Surrogate-model predictions

Be (10-11) [P63/mmc] on Sr3P2O8 (01-15) [R-3m]; ML-estimated r²SCAN+rVV10 (remark: this method failed a lab check: work of separation); work of separation: 0.9 J/m²
Hf5Si3 (0001) [P63/mcm] on Bi2Te3 (0001) [R-3m]; ML-estimated r²SCAN+rVV10 (remark: this method failed a lab check: work of separation); work of separation: 2.3 J/m²